Estimates, from a fitted model

ML-estimated band gap E_g [eV]:
Fe1.1652Al0.7768P0.035O3, 2.28
Cs3Sb0.9Bi1.1Cl9, 2.82
CsSmSnSe4, 1.97
NaHoSi3O8, 6.87
PdGaSbO6, 2.08
CsHoHgSe3 [Cmcm], 2.46
V0.4CdFe0.6O3, 2.03
AsSe0.52Te0.48, 0.87